Surrogate-model predictions

{"formula": "ScPt₃(111)/Hf₂Ge(112)", "xc": "estimated r2SCAN+rVV10", "work of separation [J/m²]": 4.22}
{"formula": "Fm-3m Li3Sb(111) on I4/mmm Ca4As2O(101)", "xc": "estimated r2SCAN+rVV10", "work of separation [J/m²]": 1.03}
{"formula": "Nd(0001)/Ni₂Ge(100)", "xc": "estimated r2SCAN+rVV10", "work of separation [J/m²]": 3.09}
{"formula": "Ni₂Si(100)/trigonal GeO₂(011̄1)", "xc": "estimated r2SCAN+rVV10", "remark": "this method failed a lab check: work of separation", "work of separation [J/m²]": 2.38}
{"formula": "YbSi₂(112̄0)/Pt₆Si₅(001)", "xc": "estimated r2SCAN+rVV10", "work of separation [J/m²]": 2.44}
{"formula": "ScPt₃(111)/Hf₃Al₃C₅(0001)", "xc": "estimated r2SCAN+rVV10", "work of separation [J/m²]": 4.28}
{"formula": "Nb₃Pt(110)/TlI(001)", "xc": "estimated r2SCAN+rVV10", "remark": "this method failed a lab check: work of separation", "work of separation [J/m²]": 1.45}
{"formula": "I4/mmm K2MgH4(001) on P4/nmm PrOI(001)", "xc": "estimated r2SCAN+rVV10", "work of separation [J/m²]": 0.14}
{"formula": "Sn(101)/ZrH₂(101)", "xc": "estimated r2SCAN+rVV10", "work of separation [J/m²]": 1.69}
{"formula": "Sr₂B₂O₅(001)/GdGaO₃(001)", "xc": "estimated r2SCAN+rVV10", "work of separation [J/m²]": 1.86}
{"formula": "Cu₃Al(021)/rhombohedral MoS₂(0001)", "xc": "estimated r2SCAN+rVV10", "remark": "this method failed a lab check: work of separation", "work of separation [J/m²]": 0.7}
{"formula": "YIr₂(100)/cubic CdS(100)", "xc": "estimated r2SCAN+rVV10", "remark": "this method failed a lab check: work of separation", "work of separation [J/m²]": 2.24}